ML estimates for known or invented materials (not first-principles results)

Bi2AlO5 (P21), (30-4) surface by ML-r2SCAN+rVV10 → valence band maximum below the vacuum level 5.98 eV
CuZn(110)/TiO$_{2}$(001) (anatase type) by ML-r2SCAN+rVV10 with HSE06 band edges → φ$_{Bn}$ 0.16 eV
Ba4Ga2Au5 (C2), (10-1) surface by ML-r²SCAN → surface energy γ 0.52 J m⁻²
tetragonal Ba$_{2}$SnO$_{4}$(001) grown on monoclinic LaTaO$_{4}$(001) by ML-r2SCAN+rVV10 (remark: this method failed a lab check) → separation work 1.07 J m⁻²